These calculated values have been blurred a little, so none is exact

We ran approximate HSE06 on the Mg_Hf-S_O complex in monoclinic HfO2 (remark: Mg_Hf–S_O(+6) may not be converged; the host may rearrange around S_O(+6); S_O(+6) may not be converged) and found that its complex binding energy, Mg_Hf(0) + S_O(+6) → Mg_Hf–S_O(+6) is 3.69 eV.